Estimates for ideal, clean interfaces

| crystal | theory | remark | work of separation [J/m^2] |
|---|---|---|---|
| Al₃Sc(111) on top of Si-ended La₂SiO₅(010) (X1 oxyorthosilicate structure) | ML-estimated r2SCAN+rVV10 | this method failed a lab check: a work of adhesion's change between two substrates | 1 |
| Pm-3m TiRu(110) on I4/mcm Ta2Si(211) | ML-estimated r2SCAN+rVV10 | - | 4.8 |
| P-421m BaSe3(100) on P63/mmc GaS(0001) | ML-estimated r2SCAN+rVV10 | - | 0.2 |
| HoRh(110) grown on Ta₂O₅(110) | ML-estimated r2SCAN+rVV10 | this method failed a lab check: work of separation | 2.2 |
| TaSi₂(101̄0) grown on SiGe(110) | ML-estimated r2SCAN+rVV10 | this method failed a lab check: work of separation | 2.6 |
| Ca(111) on top of BaO-ended BaZrO₃(001) (cubic perovskite structure) | ML-estimated r2SCAN+rVV10 | this method failed a lab check: a work of adhesion's change between two substrates | 0.9 |
| Pnnm PtGe2(110) on P63/mmc Ti3Al(10-10) | ML-estimated r2SCAN+rVV10 | - | 3.4 |
| Fm-3m Li3Sb(100) on P43212 Y2Ge2O7(001) | ML-estimated r2SCAN+rVV10 | - | 1.5 |
| Pt₂Si(112) grown on RuAl(100) | ML-estimated r2SCAN+rVV10 | - | 4.1 |
| Fm-3m Al(111) on P-3m1 Ti2O(01-11) | ML-estimated r2SCAN+rVV10 | - | 2.5 |
| cubic C(110) grown on SrBi₂O₄(100) | ML-estimated r2SCAN+rVV10 | - | 0.7 |
| ZrAl₃(001) grown on Ca(111) | ML-estimated r2SCAN+rVV10 | - | 1.8 |
| Ti(0001) grown on Mg₂Si(110) | ML-estimated r2SCAN+rVV10 | this method failed a lab check: work of separation | 2.6 |
| Fm-3m Cu(111) on Pa-3 ZnSe2(100) | ML-estimated r2SCAN+rVV10 | this method failed a lab check: work of separation | 1.6 |
| Pt(001) on top of LiAlO₂(100) (γ-LiAlO2 structure) | ML-estimated r2SCAN+rVV10 | this method failed a lab check: a work of adhesion's change between two substrates | 0.7 |
| P42/nmc ZrO2(001) on Fm-3m NaH(100) | ML-estimated r2SCAN+rVV10 | - | 0.5 |
| MoC(101̄0) grown on YCu₅(101̄0) | ML-estimated r2SCAN+rVV10 | - | 3.8 |
| Ni₃C(101̄4) grown on W₂B(101) | ML-estimated r2SCAN+rVV10 | - | 5.7 |
| tetragonal BaTiO₃(100) grown on Rb₂S(111) | ML-estimated r2SCAN+rVV10 | - | 0.5 |
| Fe(110) grown on NaNO₃(101̄1) | ML-estimated r2SCAN+rVV10 | this method failed a lab check: work of separation | 0.5 |
| Th(100) grown on Sm(0001) | ML-estimated r2SCAN+rVV10 | - | 2.1 |
| VB(010) grown on CoSn(101̄0) | ML-estimated r2SCAN+rVV10 | - | 3.8 |
| Nb(110) on top of CaO(001) (rock salt structure) | ML-estimated r2SCAN+rVV10 | this method failed a lab check: a work of adhesion's change between two substrates | 1.1 |
| TmMg(100) grown on LaTaO₄(001) | ML-estimated r2SCAN+rVV10 | this method failed a lab check: work of separation | 1.7 |
| YSe(100) grown on Na(100) | ML-estimated r2SCAN+rVV10 | - | 0.5 |
| hexagonal CdSe(112̄0) grown on BaTiF₆(101̄0) | ML-estimated r2SCAN+rVV10 | - | 0.3 |
| Ti₂AlC(0001) grown on PbI₂(0001) [4H polytype] | ML-estimated r2SCAN+rVV10 | this method failed a lab check: work of separation | 1.4 |
| NbAs(101) grown on CrO₂(100) | ML-estimated r2SCAN+rVV10 | - | 1.9 |
| Pnma NiGe(001) on Fm-3m CaO(100) | ML-estimated r2SCAN+rVV10 | this method failed a lab check: work of separation | 1.1 |
| LaCu₂(101̄1) grown on ZrOS(110) | ML-estimated r2SCAN+rVV10 | this method failed a lab check: work of separation | 1.5 |
| HfC(100) grown on Ni₂In₃(011̄1) | ML-estimated r2SCAN+rVV10 | - | 1.6 |
| RuB₂(110) grown on LaSF(001) | ML-estimated r2SCAN+rVV10 | this method failed a lab check: work of separation | 1.2 |